Values estimated by a neural network for possibly hypothetical materials (not simulated directly):

[ML-r²SCAN] a-SiO₂/(Ge,Mo)O_x/a-HfO₂ (Ge:Mo = 75:25 in the interlayer) (remark: a learned potential made the glass; this method failed a lab check; the HfO2 is largely crystalline): V_th shift = -0.145 V
[ML-r²SCAN] a-SiO₂/(Ta,Y)O_x/a-HfO₂ (Ta:Y = 50:50 in the interlayer) (remark: a learned potential made the glass; this method failed a lab check; the HfO2 is largely crystalline): V_th shift = -0.194 V
[ML-r²SCAN] a-SiO₂/(Ra,Po)O_x/a-HfO₂ (Ra:Po = 75:25 in the interlayer) (remark: a learned potential made the glass; this method failed a lab check; the HfO2 is largely crystalline): V_th shift = -1.387 V
[ML-r²SCAN] a-SiO₂/radium oxide/a-HfO₂ heterostructure with an interlayer cation sheet density of 10.9×10¹⁴ cm⁻² (remark: a learned potential made the glass; this method failed a lab check; the HfO2 is largely crystalline): V_th shift = -1.120 V
[ML-r²SCAN] a-SiO₂/(In,Y)O_x/a-HfO₂ (In:Y = 50:50 in the interlayer) (remark: a learned potential made the glass; this method failed a lab check; the HfO2 is largely crystalline): V_th shift = -0.263 V
[ML-r²SCAN] a-SiO₂/(Cs,Rb)O_x/a-HfO₂ (Cs:Rb = 75:25 in the interlayer) (remark: a learned potential made the glass; this method failed a lab check; the HfO2 is largely crystalline): V_th shift = -2.193 V
[ML-r²SCAN] amorphous SiO₂/HfO₂ with a mixed-oxide dipole layer (50% Ag, 50% Zr, 3.6×10¹⁴ cations/cm²) (remark: a learned potential made the glass; this method failed a lab check; the HfO2 is largely crystalline): V_th shift = -0.677 V
[ML-r²SCAN] amorphous SiO2/HfO2 with an oxide layer of 75% Ta and 25% Sc (remark: a learned potential made the glass; this method failed a lab check; the HfO2 is largely crystalline): V_th shift = -0.119 V